Machine-learning estimates, not calculations

ML-estimated r2SCAN+rVV10 predicts that a film of tetragonal V3B2(100) on orthorhombic diniobium carbide (100) has a work of separation of 5.32 J/m².
ML-estimated r2SCAN+rVV10 gives Fm-3m PrH2(111) on P63/mmc TiSe(10-10) a work of separation of 1.1 J/m².
ML-estimated r2SCAN+rVV10 predicts that a film of orthorhombic lead zirconate (001) on sulvanite-type copper tantalum telluride (100) has a work of separation of 0.86 J/m².
ML-estimated r2SCAN+rVV10 gives scandium(0001) on a potassium bromide (110) substrate (remark: this method failed a lab check: a work of adhesion's change between two substrates) a work of separation of 0.64 J/m².
ML-estimated r2SCAN+rVV10 predicts that a film of antifluorite sodium telluride (111) on rhombohedral boron subarsenide (0001) has a work of separation of 0.72 J/m².
ML-estimated r2SCAN+rVV10 gives a film of fcc aluminum(111) on hexagonal magnesium diboride (10-11) a work of separation of 1.98 J/m².
ML-estimated r2SCAN+rVV10 predicts that a film of tetragonal CoPt(100) on cubic rubidium iodide (100) (remark: this method failed a lab check: work of separation) has a work of separation of 0.65 J/m².
ML-estimated r2SCAN+rVV10 gives a film of orthorhombic zirconium pentatelluride (010) on tetragonal VNi3(101) a work of separation of 2.24 J/m².
ML-estimated r2SCAN+rVV10 gives a film of cubic lanthanum tristannide (110) on tetragonal pentamolybdenum trisilicide (110) a work of separation of 2.64 J/m².
ML-estimated r2SCAN+rVV10 predicts that magnesium(0001) on a niobium carbide (110) substrate (remark: this method has passed no lab check, and failed one on pairs that react) has a work of separation of 2.84 J/m².
ML-estimated r2SCAN+rVV10 gives a film of hexagonal Ti2InN(0001) on C49 zirconium disilicide (010) a work of separation of 5.32 J/m².
ML-estimated r2SCAN+rVV10 predicts that Fm-3m Pt(110) on R-3m YOF(0001) (remark: this method failed a lab check: work of separation) has a work of separation of 0.5 J/m².